Surrogate-model predictions (not first-principles results):

Q: What does ML-r2SCAN+rVV10 give for AsTlSe₃ in P2₁/m (remark: without LO-TO splitting)?
A: The maximum zone-center phonon frequency (no LO-TO splitting) is 274 cm⁻¹.